formula	symmetry	system	theory	result
Zr3Ir/AlAs(110) metal-semiconductor junction	-	-	ML-DFT (r2SCAN)	specific interface energy γi 0.05 J/m^2
CsK(NO3)2	C2/c	(131) facet	ML-DFT (r2SCAN)	r²SCAN adsorption energy of F 1.29 eV
BaCaMgP2	P3m1	(10-11) surface	an ML model of the study of adsorption in HSE06+D4 (starting from r2SCAN's structures)	ΔE_O* (HSE06+D4) 0.16 eV
Cl in Pd at 700 K	-	-	ML-DFT (r2SCAN)	ΔG_seg (bulk → GB) -0.84 eV